Surrogate-model predictions

monoclinic HfO2, first-neighbour pair formed by the Y_Hf substitutional defect and a single Cu atom replacing Hf by ML-estimated HSE06 → binding energy (positive if they attract) (between neutral defects) 1.12 eV